Estimates, from a fitted model

ML-estimated shear modulus μ [GPa]
PrIS: 17.5
CuK2Ge2O6 (Fdd2, orthorhombic): 22.7
SiC1.017Ge0.0135Sn0.0015: 188
PdLa4Nb5 (Pm-3m, cubic): 21.7
Al0.8Co5.8144Fe0.5056W0.88: 105
Mo2HfSrO9: 30.7
Bi0.901P0.099: 13.5
CsCl0.25Br0.75: 8.6
Rb2Si2ZnO6: 29.6
CrCo3: 120
Re0.95Os0.05: 182
NiAl11GdGe2O23: 108
InRu: 73
MnSn3: 29.6
Cu0.95Au0.05: 49.3
Ge2OCl2: 9.5